Estimates, from a fitted model

# ML-estimated total thermal conductivity [W/(m K)]; ML-estimated compression modulus [GPa]
yttrium zirconate | 2.2 170
Mg2Ge0.62Si0.38 | 3.9 54
YbNi4Mo | 12 180
Na3Pr2Tl6Br15 | 0.27 17
La0.07Al0.93N | 10 190
Na1.5K0.5In2GeSe6 | 0.8 20
Zn0.7Cd0.3Se | 3.5 60
Ba2.08Hg0.92P2 | 1.1 42